{"formula": "YInO3/LaScO3 interface, (001) orientation, at the in-plane lattice constant of YInO3", "xc": "an ML model of a dielectric-dependent hybrid with spin–orbit coupling", "remark": "this method failed a lab check", "barrier height for holes going from YInO3 to LaScO3 [eV]": 0.2}
{"formula": "amorphous Zr oxynitride with 28% N", "xc": "ML-r2SCAN+rVV10", "remark": "a learned potential made the glass", "mass density [g/cm³]": 5.6}
{"formula": "glassy Ti–Sb–Te–S (11 at.% Ti, 26 at.% Sb, 57 at.% Te and 6 at.% S)", "xc": "ML-r2SCAN with HSE06's shift", "remark": "a learned potential made the glass; this method failed a lab check", "estimated Eg (Tauc) [eV]": 0.8}
{"formula": "Mg8TeSe7", "sg": "F-43m", "case": "Mg migration by the interstitial mechanism, charge: 2, path: the easiest", "xc": "ML-HSE06 on a learned potential's paths", "migration energy [eV]": 0.9}
{"formula": "Hg4Cd7SeS10", "sg": "Cmc21, #36", "xc": "ML-r2SCAN+rVV10", "isotope-pure κph at T = 300 K, averaged over directions (BTE, r2SCAN) [W/mK]": 0.7}
{"formula": "interface between Mg2La and 3C-SiC(110)", "xc": "ML-r2SCAN with HSE06 band edges", "remark": "this method failed a lab check", "Schottky barrier height for electrons [eV]": 0.6}
{"formula": "SnPb4S5(11-20) surface", "sg": "R-3m, #166", "xc": "ML-r2SCAN+rVV10", "valence band maximum below the vacuum level [eV]": 4.5}
{"formula": "TiRbF5", "sg": "Imma, #74", "xc": "ML-DFT (r2SCAN)", "CBM effective mass [mₑ]": 7}
{"formula": "Sn2GaBSeO8", "sg": "P2/m, #10", "xc": "ML-hybrid DFT (HSE06)", "estimated electronic band gap [eV]": 3.2}
{"formula": "glassy Ge–Te (14 at.% Ge and 86 at.% Te)", "xc": "ML-r2SCAN+D3", "remark": "a learned potential made the glass", "estimated bandgap energy with band tails omitted [eV]": 0.9}
{"formula": "YPt3(110) (Pm-3m)/Li2Te(111) (Fm-3m) stack", "xc": "ML-r2SCAN+rVV10", "remark": "this method failed a lab check", "interface separation energy [J/m2]": 1.6}
{"formula": "CdHgSeS", "sg": "R3m, #160", "case": "Li replacing Cd (Li_{Cd})", "xc": "ML-hybrid DFT (HSE06)", "remark": "further charges may be stable", "(0/-1) charge transition level above the VBM [eV]": 0.0}